* tetragonal yttrium rhodium silicide YRh$_2$Si$_2$ in I4/mmm, (103) face: ML-DFT (r2SCAN) mean of the two principal surface stresses (tension positive) -0.02 N/m
* Cs3Rh4Pd4 in P4: ML-DFT (r2SCAN) interband contribution to ε$_2$ at 1.25 eV 21.1
* K3RbLi4Nb4O4F20 in Cm: ML-r2SCAN shifted to the HSE06 gap estimated E$_{onset}$ − E$_g$ 0.072 eV
* monoclinic cesium bismuth thallium bromide Cs$_2$BiTlBr$_6$ in P2$_1$/c: ML-r2SCAN shifted to the HSE06 gap with spin–orbit coupling n(0) 2.14
* tetragonal yttrium vanadium gold nitride Y$_2$VAuN in P4/mmm: ML-DFT (r2SCAN) atomic volume 18.5 Å^3/atom
* monoclinic Gd$_2$GaCuPd$_4$Ru$_4$ in Cm: ML-DFT (r2SCAN) Young's modulus E 139 GPa
* tetragonal cesium tetrachlorocadmate in I4$_1$22, Cl$_{i}$, at the allowed chemical potentials that minimize its formation energy: ML-r2SCAN+rVV10 with HSE06 band edges (remark: further charges may be stable) defect formation energy of the -1 charge state for E$_F$ at the valence band edge 3.19 eV
* monoclinic KOsOGeBr$_5$ in P2$_1$/m: ML-r2SCAN+rVV10 formation energy with SOC -0.94 eV per atom
* tetragonal hafnium titanium palladium arsenide Hf$_2$TiPd$_4$As$_4$ in I-42m: ML-DFT (r2SCAN) (e$_{31}$,f²/ε)_max 0.11 GPa
* P4/mmm MnIr (112) on top of Fd-3m Ge (111), fit 4: ML-r2SCAN+rVV10 interface dipole -0.38 eV
* orthorhombic radium iridium oxide Ra$_3$IrO$_5$ in Immm: ML-DFT (r2SCAN) density 9.6 g/cc
* P-43m Cu$_3$TaSe$_4$ (110) on top of F-43m InSb (110): ML-r2SCAN+rVV10 shortest distance across the interface 2.51 angstrom
* tetragonal ScIn$_4$ intermetallic in I4/m: ML-DFT (r2SCAN) interband contribution to ε$_2$ at 0.5 eV 101
* 91.9SiO$_2$·8.1La$_2$O$_3$ glass: ML-r2SCAN+rVV10 (remark: a learned potential made the glass) average cation coordination number 4.34
* tetragonal CuInGe$_2$P$_4$ in I-42m: ML-HSE06+D3, of the electrons alone, at long wavelengths birefringence Δn 0.042
* orthorhombic La$_{15}$In$_{20}$As$_3$Ir$_2$S$_{32}$ in Immm: ML-DFT (r2SCAN) bulk modulus (K) 55 GPa